# Surrogate-model predictions for known or invented materials

Within ML-DFT-r2SCAN, the TiAs4S2 (001) surface [Fddd] is found to have an E_surf of 0.1 J/m². Within ML-DFT-r2SCAN, NiLi2H6 [Fm-3m] (remark: without LO-TO splitting) is found to have a highest optical phonon frequency at Γ of 2136 cm^-1.